formula; symmetry; method; result
rhombohedral RhAgF6; #148; ML-r²SCAN+U; hole mass 2.61 m_e
orthorhombic C2H6Br3InSe; #62; ML-r²SCAN+rVV10; hole mass 3.8 m_e
SnGdSe2Cl; P-1; ML-r²SCAN+rVV10; hole mass 0.88 m_e
monoclinic W4Ca3Sr9O24; #14; ML-r2SCAN; hole mass 10.0 m_e
rhombohedral TiTaAs3O12; #161; ML-r2SCAN; hole mass 6.1 m_e
monoclinic Y2Ra2Ge4O13; #15; ML-r2SCAN; hole mass 10.5 m_e
tetragonal TiCdLi2Te4; #121; ML-r²SCAN+rVV10; hole mass 0.92 m_e
orthorhombic NiDyCsS3; #31; ML-r2SCAN; hole mass 2.55 m_e
monoclinic UNp7Ba16Rb16S40; #14; ML-r²SCAN+rVV10; hole mass 26.1 m_e
Ag4ZrS4; I-42m; ML-r2SCAN; hole mass 1.66 m_e
KHo2AgS4; Cmcm; ML-r²SCAN+rVV10, without spin-orbit coupling, averaged at 300 K, over all directions; mean hole mass 0.78 mₑ
rhombohedral GaCoO3; #148; ML-r²SCAN+U; hole mass 4.1 m_e
LiNa4F5; I4; ML-r2SCAN; hole mass 8.3 m_e
orthorhombic Ga2Y2Se3S3; #19; ML-HSE06 with spin-orbit coupling where it matters, averaged at 300 K; mean hole mass in HSE06 1.26 mₑ
cubic AuCs4I3; #229; ML-r²SCAN+rVV10; hole mass 1.57 m_e
rhombohedral PbSr3Te4; #166; ML-r²SCAN+rVV10; hole mass 0.72 m_e